Estimated by a model fitted to DFT

| Compound | Symmetry | System | Method | Remark | Result |
|---|---|---|---|---|---|
| monoclinic ZrO2 | P21/c | substitutional Sr on the Zr sublattice next to an O_i interstitial | ML-estimated HSE06 | - | binding energy (positive if they attract) (between neutral defects) 1.5 eV |
| monoclinic HfO2 | - | complex of tantalum at a hafnium site and a Cr_i interstitial | estimated HSE06 | - | energy gain upon Ta_Hf(+1) + Cr_i(+2) → Ta_Hf–Cr_i(+3) -0.29 eV |
| rhombohedral LaAlO3 | - | complex of a C atom occupying an O site and Sc substituting for La | surrogate HSE06 | shallow levels aren't counted | E(+2/0) − E_VBM 2.87 eV |
| HfZrO4 | Pc | complex of one Be atom in place of a host Zr atom and the Sb_Zr substitutional defect at nearest-neighbour separation, an ordered alloy | estimated HSE06 | - | fixed-charge binding energy for Be_Zr(-2) + Sb_Zr(-2) → Be_Zr–Sb_Zr(-4) -0.05 eV |
| diamond | - | substitutional Ag on the C site adjacent to an extra Cl atom between lattice sites | ML-estimated HSE06 | - | binding energy (positive if they attract) (Ag_C(0) + Cl_i(+1) → Ag_C–Cl_i(+1)) 2.98 eV |
| wurtzite AlN | P63mc | 1NN complex of O occupying one N site with O occupying one N site | surrogate HSE06 | shallow levels aren't counted | +2/0 ionization level above the VBM 4.26 eV |
| zinc-blende GaAs | F-43m | Hf-on-Ga substitution in the first coordination shell of the Se-on-As substitution | ML-estimated HSE06 | - | binding energy for Hf_Ga(+1) + Se_As(+1) → Hf_Ga–Se_As(+2) -0.35 eV |
| tetragonal rutile SnO2 | - | Re_Sn-Si_Sn pair | estimated HSE06 | - | neutral-state association energy 0.25 eV |
| wurtzite GaN | - | interstitial Be with the P_Ga substitutional defect as its nearest neighbour | surrogate HSE06 | - | binding energy (positive if they attract) (Fermi level at the valence band's top) -1.71 eV |
| θ-Al2O3 | - | Lu_Al + V_Al complex carrying total charge -3 | surrogate HSE06 | - | migration barrier 2.73 eV |
| α-quartz GeO2 | - | N replacing an O atom beside substitutional C on the O sublattice | ML-predicted HSE06 | shallow levels aren't counted | transition level above valence band (+2/+1) 1.71 eV |
| zinc-blende GaP | - | I on P's site next to interstitial Ni | ML-estimated HSE06 | shallow levels aren't counted | transition level above valence band (+2/0) 1.84 eV |
| bixbyite In2O3 | Ia-3 | nearest-neighbor pair of interstitial hydrogen and substitutional sulfur on the oxygen sublattice | ML-predicted HSE06 | shallow levels aren't counted | charge transition level (+3/+1) below the conduction band minimum 1.36 eV |
| 4H-SiC | P63mc | 1NN complex of Au at a site normally held by C with F on the C sublattice | ML-predicted HSE06 | shallow levels aren't counted | transition level above valence band (+3/+2) 0.25 eV |
| beta-Ga2O3 | C2/m | B on Ga's site next to Hf on Ga's site | ML-predicted HSE06 | - | defect-pair binding energy for B_Ga(0) + Hf_Ga(+1) → B_Ga–Hf_Ga(+1) 0.19 eV |
| quartz (SiO2) | P3221 | Zr occupying one Si site in the first coordination shell of one Be atom in place of a host Si atom | ML-predicted HSE06 | shallow levels aren't counted | 0/-1 ionization level above the VBM 2.66 eV |
| sphalerite ZnSe | - | Al on Zn's site next to F on Se's site | ML-HSE06 | shallow levels aren't counted | transition level for +2/0 relative to the VBM 1.75 eV |
| crystalline InGaZnO4, with Ga and Zn ordered in rows | - | Cd in place of one Zn atom next to a Lu_Ga substitution | estimated HSE06 | - | binding energy with the Fermi level at the conduction band's bottom 0.05 eV |
| La2O3 | - | diffusing Pd interstitials in the +2 charge state, hexagonal | estimated r2SCAN | - | diffusion barrier 1.52 eV |
| zinc-blende InP | - | nearest-neighbor pair of interstitial nickel and iron replacing an indium atom | surrogate HSE06 | - | binding energy in the neutral charge state 0.45 eV |
| β-Si3N4 | - | Na on Si's site next to O on N's site | ML-estimated HSE06 | - | fixed-charge binding energy (q = -1) 2.93 eV |
| antiferrodistortive SrTiO3 | - | Mn on the Sr sublattice immediately neighbouring F substituting for O | surrogate HSE06 | shallow levels aren't counted | ε(0/-1) above the valence band maximum 3.28 eV |
| MgO | - | C_O + V_O complex carrying total charge +2, rock-salt | ML-predicted r2SCAN | - | long-range migration barrier 2.5 eV |
| c-Si | - | chlorine atom at an interstitial site paired with an iron atom at an interstitial site | ML-predicted HSE06 | shallow levels aren't counted | ε(+1/0) above the valence band maximum 0.98 eV |
| zinc-blende aluminium arsenide | No. 216 | lithium at an interstitial site next to vanadium at an interstitial site | ML-predicted DFT-HSE06 | shallow levels aren't counted | transition level ε(+/0) measured down from the CBM 0.15 eV |
| Si2N2O | Cmc21 | Sn on Si's site next to a vacancy of N | estimated HSE06 | - | binding energy for E_F pinned at the valence band's top 1.03 eV |
| NiSi | - | Al_Si–V_Si pair, orthorhombic | ML-predicted r2SCAN | - | kinetic barrier to long-range diffusion 1.7 eV |
| rutile TiO2 | - | Li_Ti-V_Ti pair | ML-predicted HSE06 | - | complex binding energy for total charge -7 -0.69 eV |
| Ir | - | He atom at an interstitial site, fcc | estimated r2SCAN | - | long-range migration barrier 0.95 eV |
| bixbyite Sc2O3 | - | vacant O site directly beside substitutional C on the Sc site | ML-HSE06 | - | binding energy (positive if they attract) (between neutral defects) 2.21 eV |
| Mo | - | substitutional N on the Mo sublattice diffusing with a Mo vacancy, bcc | ML-estimated r2SCAN | - | long-range migration barrier 1.49 eV |
| germanium | - | nearest-neighbor pair of a C atom at an interstitial site and a Sb_Ge substitution | surrogate HSE06 | shallow levels aren't counted | energy of the 0/-1 transition above the valence band top 0.67 eV |